Task: estimate the ML-r²SCAN result for PrAl2Si2 (P-3m1).
Answer: room-temperature resistivity 17 μΩ·cm